Estimates, from a fitted model

# ML-estimated formation enthalpy [eV/atom]; ML-estimated shear modulus [GPa]
BaH8Cl2O4: -1.42 10.9
gold(I) fluoride: -0.55 6.8
GaSiMo: -0.35 120
Mn3FeO2 (P41212): -1.20 58
Ce2Al3 (I-43d): -0.50 37.5
Mg1.9Zn1.1O4: -2.32 73
VAu3: -0.02 40.5
Na6CrSe4: -1.13 13.6
MgGeMo: -0.25 60
Sm6Si4O17: -3.66 63
HgH2O2: -0.75 11.0
Si6BiN9: -0.96 103
Sc3CrAs2Br2O8: -2.53 32.1
LaCe1.8Sm0.2: -0.07 14.1
K2Sc5Cl3O7: -3.31 41.2
CdSiTe3: -0.31 14.1